Compound; Space group; Case; Functional; Result
rhombohedral Zn4Cu2Pd9Au3; R-3m; (01-15) slab; ML-r2SCAN; E_ads(F) from r2SCAN -0.28 eV
PrGaCu10SbIr6; Pm; (001) surface; ML-RPBE; N adsorption energy (RPBE) 0.45 eV
tetragonal Ru4ZnIn2Sn; P4/mmm; (112) slab; ML-RPBE; RPBE adsorption energy of OH 0.09 eV
cubic ZnCr4Se8; F-43m; (110) slab; an ML model of the study of adsorption in HSE06 (starting from r2SCAN+rVV10's structures); ΔE_O* (HSE06) 0.98 eV
tetragonal Ti8Zn10Ga4FeNi7; P4/mmm; (110) slab; an ML model of the study of adsorption in HSE06 (starting from r2SCAN's structures); ΔE_H* (HSE06) -1.05 eV
tetragonal Zr5TiC6; P4/mmm; (001) slab; ML-RPBE; N adsorption energy (RPBE) -0.22 eV
rhombohedral bismuth monobromide; R-3m; (0001) slab; ML-RPBE; RPBE adsorption energy of OH 1.49 eV
Ba3V6Sb2P4; P-1; (011) surface; an ML model of the study of adsorption in HSE06 (starting from r2SCAN+rVV10's structures); ΔE_S* (HSE06) -2.22 eV
monoclinic Pt2GeAg; P21/m; (001) slab; ML-RPBE; RPBE adsorption energy of CH3 0.95 eV
UO2(SO4); C2/m; (001) surface; an ML model of the study of adsorption in HSE06 (starting from r2SCAN's structures); ΔE_H* (HSE06) -0.31 eV
rhombohedral Cs2K2Se; R-3m; (01-18) slab; ML-RPBE; RPBE adsorption energy of CO -0.14 eV
Hg3Al8P5Te24; Cm; (001) surface; ML-r2SCAN; E_ads(H) from r2SCAN -0.19 eV